According to ML-DFT (r2SCAN), Ta3Lu on amorphous ZrO2 with 4.5 O/nm² between them (remark: a learned potential made the glass; this method failed a lab check) has an effective workfunction Φ_eff of 3.6 eV. At the ML-r2SCAN with HSE06 band edges level, Pd_Ga in AgGa5O8 (space group F-43m, #216) (remark: further charges may be stable) shows a (0/+) level relative to the valence band maximum of 1.1 eV. At the ML-DFT (r2SCAN) level, Y2SiO4Se (space group Pbcm, #57) shows an average linear thermal expansion coefficient at room temperature of 9 ppm/°C. According to ML-r2SCAN+U and HSE06, SrW2O6 (space group C2/m, #12) has an ε(0) of 13.